Machine-learning estimates, not calculations

Formula  Theory  Remark  W$_{sep}$ [J m-2]
Ta$_{2}$AlC (0001) deposited on SrSnO$_{3}$ (001)  surrogate r2SCAN+rVV10  this method failed a lab check: work of separation  3.81